Rough figures, taken from calculations and perturbed at random

Compound & Case & Theory & Remark & Migration barrier (in all three dimensions) [eV] \\
\hline
InP & In-vacancy-assisted migration of In-site La, q=-3 & approximate HSE & The r2SCAN search in 216 sites also met a path whose top is at only about 1.9 eV & 2.14 \\